Output of a DFT surrogate

Calculations on the rhombohedral B(11-20)/monoclinic HfS3(001) heterojunction with ML-r²SCAN+rVV10 with HSE06 band edges yield a band offset VBM(B) − VBM(HfS3) of 1.70 eV.
With ML-r²SCAN+rVV10 with HSE06 band edges, we obtain for the tetragonal Ba2ZrO4(001)/cubic SrTiO3(110) heterojunction a band offset VBM(Ba2ZrO4) − VBM(SrTiO3) of 1.26 eV.